Estimated by a model fitted to DFT

At the ML-HSE06 level, Ti in place of one Hf atom next to interstitial Na in monoclinic HfO2 (remark: shallow levels aren't counted) shows a (0/-1) level measured from the valence band maximum of 4.94 eV.
At the ML-predicted HSE06 level, the nearest-neighbour pair of one Mn atom in an interstitial position and a vacancy on the O sublattice in α-Al2O3 (remark: shallow levels aren't counted) shows a transition level above valence band (0/-1) of 6.74 eV.